Rough figures, taken from calculations and perturbed at random.

What does approximate HSE give for the migration barrier along [0 0 1] of zinc diffusing interstitially in rutile O₂Ti (2+ charge state)? about 0.56 eV.
If approximate r2SCAN+rVV10 with HSE06 band edges is used for a bilayer with Mo₀.₇₅W₀.₂₅S₂ on top of PtSe₂ (remark: this method failed a lab check: barrier for holes), the resulting VBM of the bottom layer relative to the top layer is 0.33 eV.
With exchange and correlation described by approximate r2SCAN (VASP, on a learned potential's structure, cutoff ev: 450, mesh ang: 32, semicore: True), the segregation energy per defect for a Σ3(112) grain boundary in W with Si for its tight atom is about -0.10 eV.
The approximate r2SCAN (VASP, relaxed) segregation energy E_seg from the bulk for the gallium dopant replacing silicon at film site 1, next to 6 Ti and 2 Si atoms, in sample 11 of an amorphous Ti₀.₅₀Si₀.₅₀ contact to silicon is -0.55 eV.
We consider a bilayer with PbI₂ on top of Sb₂Te₃ (remark: this method failed a lab check: barrier for holes), for which the approximate r2SCAN+rVV10 with HSE06 band edges VBM of the bottom layer relative to the top layer is 1.44 eV.
Entry for S on As's site next to Sn on Ga's site in zinc-blende GaAs (F-43m): approximate HSE metastable (+/0) charge transition level below the CBM = 0.75 eV.
Evaluating the E_bind for Fermi level at the valence band maximum (positive = bound) for N on O's site next to interstitial H in rutile SnO2 (P42/mnm) (remark: N_O–H_i(+5) may not be converged; the host may rearrange around N_O–H_i(+5); N_O(+5) can rearrange into a lower defect; N_O(+5) may not be converged; the host may rearrange around N_O(+5)) with approximate HSE gives about -0.7 eV.
[approximate HSE] The E_bind for (Be_B-Hᵢ) (q = 0) formed from Be_B (q = -1) + Hᵢ (q = +1) (positive = bound) for a defect pair of hydrogen at an interstitial site and a beryllium-on-boron substitution (Hᵢ–Be_B) in cubic BN (F-43m) is about 1.8 eV.
The entry for a defect pair of a substitutional sulfur atom and a substitutional beryllium atom (S_C–Be_C) in cubic diamond (C) records the approximate HSE E_bind for neutral defects (positive = bound) as 8.98 eV.
Approximate r2SCAN+rVV10 puts the interfacial work of separation for Cu₃TaS₄(110)/Sr₃P₄(010) at 0.82 J/m2.
Evaluating the interface segregation energy with respect to a bulk-like site in Si₀.₇₅Ge₀.₂₅ for the Si/Si₀.₇₅Ge₀.₂₅(001) heterostructure with Te replacing an interfacial Ge or Si atom (1.66×10¹⁴ per cm²) (remark: the alloy is an ordered stand-in) with approximate HSE gives -0.1 eV.
Based on approximate r2SCAN (VASP, relaxed), the segregation energy E_seg from the bulk for Sb for Ge in plane 4 (site 6, with 2 Ge and 2 Si as neighbours) at a contact of amorphous Ti0.50(Si,Ge)0.50 on Si0.5Ge0.5, wide sample 6 is estimated at about -0.77 eV.
The approximate HSE functional places the E_bind for Fermi level at the valence band maximum (positive = bound) for Au on Si's site next to interstitial H in diamond cubic Si (Fd-3m) at about 0.54 eV.
In this work, the monovacancy formation energy for Pd migration by the vacancy mechanism in Ir (Fm-3m, fcc, on Ir's site, paired with a vacancy of Ir) at the approximate r²SCAN level is 1.23 eV.
With approximate r²SCAN, the 3D migration barrier for v_N-mediated O_N diffusion in rocksalt NZr is 3.4 eV.
